Estimates, from a fitted model

# ML-estimated room-temperature thermal conductivity [W/(m K)]; ML-estimated heat of formation [eV/atom]; ML-estimated characteristic Debye temperature [K]
ZrCdSn = 16.6 -0.43 292
Ca₀.₂Sr₀.₈SnO₃ = 2.89 -2.6 521
Cd₀.₉₂Zn₀.₀₈O (Fm3̄m) = 4.76 -1.4 349
K3Al2Ag3F12 = 1.10 -2.8 319
Ba(Mo₃Se₄)₂ = 1.39 -0.8 224
Cd₂Sn₂N₃P = 6.2 -0.04 331
Y0.94Al0.06SbSe2O (P4/nmm) = 1.52 -1.7 220
Sr(HO)2 = 8.1 -2.0 337
BaSnS3 = 1.02 -1.4 269
lithium gadolinium tungstate = 3.03 -2.7 340
germanium carbide = 536 0.12 741
Ni₃Sb₄Pt₃ = 19.7 -0.38 233
SrWO₃ = 46.1 -2.6 437
NiAsP = 8.5 -0.36 425
Ca₄ErGa₃O₁₀ = 2.58 -3.0 453
SSb = 1.44 -0.27 202